# Approximate values from a learned model for real and hypothetical materials (not simulated directly)

[ML-r2SCAN+rVV10] CuTe(001) [Pmmn] on a BaTiO3(100) [P4mm] substrate (remark: this method failed a lab check): work of separation = 0.41 J/m²
[ML-r2SCAN with HSE06 band edges] Ir2Si/ZnO(0001) Schottky contact (remark: this method failed a lab check): electron barrier = -0.58 eV
[an ML model of the study of a defect (r2SCAN, against HSE06's band edges)] Ca3In2P4 (space group C2/c), indium-site chromium (Cr_In) (remark: further charges may be stable): defect's formation energy in mid-gap, under the growth that favours it = 0.63 eV
[an ML model of a dielectric-dependent hybrid + spin-orbit coupling] β-Al0.75Ga1.25O3/β-Al1.25Ga0.75O3 on β-Ga2O3(001) (remark: this method failed a lab check): electron barrier from the first layer into the second = 0.46 eV